Estimates for ideal, clean interfaces

crystal & theory & remark & work of separation [J m-2] \\
\hline
CaAgP(10$\bar{1}$0) [P$\bar{6}$2m]/Th$_2$N$_2$Te(101) [I4/mmm] interface & estimated r2SCAN+rVV10 & - & 1.6 \\
P-3m1 Mg3Sb2(10-11) on P-3m1 Ag2BaS2(10-11) & estimated r2SCAN+rVV10 & - & 1 \\
Co(110) [Fm$\bar{3}$m]/ZrPtGe(100) [Pnma] interface & estimated r2SCAN+rVV10 & - & 4.4 \\
MgO(100) [Fm$\bar{3}$m]/TmN(100) [Fm$\bar{3}$m] interface & estimated r2SCAN+rVV10 & - & 0.6 \\
PtCoO$_2$(0001) [R$\bar{3}$m]/SnS$_2$(0001) [P$\bar{3}$m1] interface & estimated r2SCAN+rVV10 & this method failed a lab check: work of separation & 2.8 \\
Hf(0001) [P6$_3$/mmc]/Sm(0001) [P6$_3$/mmc] interface & estimated r2SCAN+rVV10 & - & 2.8 \\
Fm-3m NiSi2(110) on Fm-3m K2S(110) & estimated r2SCAN+rVV10 & this method failed a lab check: work of separation & 0.8 \\
Be(0001) [P6$_3$/mmc]/ZnF$_2$(110) [P4$_2$/mnm] interface & estimated r2SCAN+rVV10 & this method failed a lab check: work of separation & 0.8 \\
ScNi$_2$(111) [Fd$\bar{3}$m]/Sb$_2$Te(0001) [P$\bar{3}$m1] interface & estimated r2SCAN+rVV10 & - & 2.1 \\
TaIr$_3$(100) [Pm$\bar{3}$m]/ZnGeP$_2$(100) [I$\bar{4}$2d] interface & estimated r2SCAN+rVV10 & this method failed a lab check: work of separation & 3.6 \\
Nb$_3$Sn(100) [Pm$\bar{3}$n]/Zr$_5$Te$_4$(110) [I4/m] interface & estimated r2SCAN+rVV10 & - & 1.8 \\
SrHfO$_3$(010) [Pnma]/ZnGa$_2$O$_4$(100) [Fd$\bar{3}$m] interface & estimated r2SCAN+rVV10 & - & 2.1 \\
MgCu$_2$(110) [Fd$\bar{3}$m]/TaSe$_3$(001) [P2$_1$/m] interface & estimated r2SCAN+rVV10 & - & 1.6 \\
Ag(001) on BaWO4(001) (scheelite structure) & estimated r2SCAN+rVV10 & this method failed a lab check: a work of adhesion's change between two substrates & 0.5 \\
Hf$_3$Si$_2$(110) [P4/mbm]/Ba$_3$W$_2$O$_9$(01$\bar{1}$2) [R$\bar{3}$c] interface & estimated r2SCAN+rVV10 & this method failed a lab check: work of separation & 2 \\
Pnnm OsAs2(010) on 4H SiC(0001)A & estimated r2SCAN+rVV10 & - & 3.4 \\
RuAl(110) on a Ta$_2$C(0001) (anti-CdI2 structure) substrate & estimated r2SCAN+rVV10 & this method has passed no lab check, and failed one on pairs that react & 5.3 \\
Fm-3m Rh(111) on P63/mmc BaAgSb(10-10) & estimated r2SCAN+rVV10 & this method failed a lab check: work of separation & 1.7 \\
Os(0001) [P6$_3$/mmc]/Sr$_2$PdO$_3$(001) [Immm] interface & estimated r2SCAN+rVV10 & this method failed a lab check: work of separation & 0.9 \\
NiB(010) [Cmcm]/LaSb(100) [Fm$\bar{3}$m] interface & estimated r2SCAN+rVV10 & - & 1.7 \\
ZrO$_2$(111) [Fm$\bar{3}$m]/InAs(100) [F$\bar{4}$3m] interface & estimated r2SCAN+rVV10 & - & 0.6 \\
Bi$_2$Ru$_2$O$_7$(111) [Fd$\bar{3}$m]/ZrS$_2$(0001) [P$\bar{3}$m1] interface & estimated r2SCAN+rVV10 & this method failed a lab check: work of separation & 0.8 \\
Pnnm PtGe2(110) on Fddd TiSi2(010) & estimated r2SCAN+rVV10 & - & 2.1 \\
YMg(100) [Pm$\bar{3}$m]/AlGa$_3$N$_4$(010) [Cm] [wurtzite (11-20)] interface & estimated r2SCAN+rVV10 & this method failed a lab check: work of separation & 3.4 \\
PtCoO$_2$(0001) [R$\bar{3}$m]/TbHg(110) [Pm$\bar{3}$m] interface & estimated r2SCAN+rVV10 & - & 5 \\
Fm-3m Rb2PtCl6(100) on Pna21 BeSiN2(010) & estimated r2SCAN+rVV10 & - & 0.4 \\
ZrRu(111) [Pm$\bar{3}$m]/V(110) [Im$\bar{3}$m] interface & estimated r2SCAN+rVV10 & - & 4.8 \\
GaN(10$\bar{1}$0) [P6$_3$mc]/SrCaSn(100) [Pnma] interface & estimated r2SCAN+rVV10 & - & 1.6 \\
YB$_6$(110) [Pm$\bar{3}$m]/Ba$_3$As$_2$O$_8$(01$\bar{1}$2) [R$\bar{3}$m] interface & estimated r2SCAN+rVV10 & this method failed a lab check: work of separation & 1.6 \\
Im-3m Cs(110) on Pca21 ZrO2(100) & estimated r2SCAN+rVV10 & this method failed a lab check: work of separation & 0.7 \\
Ag(111) [Fm$\bar{3}$m]/Al(110) [Fm$\bar{3}$m] interface & estimated r2SCAN+rVV10 & - & 1.8 \\
Sr$_2$ZnN$_2$(001) [I4/mmm]/CaO$_2$(001) [I4/mmm] interface & estimated r2SCAN+rVV10 & - & 0.8 \\